Estimates, from a fitted model

# ML-estimated lattice thermal conductivity [W m⁻¹ K⁻¹]; ML-estimated thermal conductivity [W/mK]; ML-estimated bulk modulus [GPa]
Cmcm Nb3N5 = 12.8, 11.7, 260
RbErZnTe2.25S0.75 = 1.08, 0.89, 26
Na2Ga0.09Ge0.91Se3 = 0.56, 0.78, 23
ErPdSb = 4.98, 2.68, 100
Ta0.8019Pd0.0081FeSb (F-43m, No. 216) = 8.3, 8.5, 160
La4Ni4Bi = 1.97, 4.84, 58
Na6ZnS4 = 1.89, 2.39, 33
LaPdSb = 2.33, 1.75, 77
SrCoPd = 3.14, 17.1, 76
VOsSb6 (Im-3, No. 204) = 1.87, 1.90, 100
GdMg2Bi2 = 4.58, 4.38, 40
SnBi0.09Sb1.91Te4 = 0.51, 0.68, 33
P-3m1 InSnBi3Te7 = 0.498, 0.53, 35
trirubidium phosphide (Fm-3m, No. 225) = 0.498, 0.72, 15
CoC0.9Ge0.1 = 10.4, 8.9, 240
CdAs3 = 1.47, 1.58, 49
Yb0.3Ca0.7Pd2Al3 = 3.18, 26.3, 110
AlZn2CuTe4 = 7.0, 4.14, 51
RhSi0.97Ge0.03 = 5.7, 5.1, 210
Fe3Si0.6P0.4 = 5.6, 11.2, 160
Hf5C2B2 = 27.3, 33.5, 190
Sn0.12TePb0.88 = 1.60, 1.57, 41
CdAlSbSe = 5.7, 4.32, 55
Pb0.84Sn0.16S = 0.79, 0.76, 47